Neural-network predictions for known or invented materials.

Crystal; Space group; Theory; Valence-band spin-splitting strength αv [eV Å]
K2SrCl4; I4/mmm; ML-r2SCAN + SOC; 0.0000
TeOF₂; P2₁, #4; ML-r2SCAN + SOC; 0.0864
Rb₂Tl₃NpO₆; C2/m, #12; ML-r2SCAN + SOC; 0.0000
C₆H₄Br₂; Cm, #8; ML-r2SCAN + SOC; 0.1249
LaSiInO5; P3121; ML-r2SCAN + SOC; 0.0891
Ca5H9NS2; P-1; ML-r2SCAN + SOC; 0.0000
Mg₂PbSe₃; R-3c, #167; ML-r2SCAN + SOC; 0.0000
Lu₂In₃P₅; R3m, #160; ML-r2SCAN + SOC; 0.0985
K₂PbCr₂O₈; R-3m, #166; ML-r2SCAN + SOC; 0.0000
OCl₆F₂; P-42₁m, #113; ML-r2SCAN + SOC; 0.0567
Tl₂SrCeS₄; P2/m, #10; ML-r2SCAN + SOC; 0.0000
γ-tantalum oxide nitride; -; ML-r2SCAN + SOC; 0.0000